## I41/a BaAu2O4(112) on Fm-3m Co(110)
ML-r2SCAN+rVV10 results
remark: this method failed a lab check
W_sep: 3.87 J/m²